Task: estimate the ML-r2SCAN result for amorphous Fe–Co–Ta (62 at.% Fe, 19 at.% Co and 19 at.% Ta) (remark: a learned potential made the glass).
Answer: average bond length 2.65 Å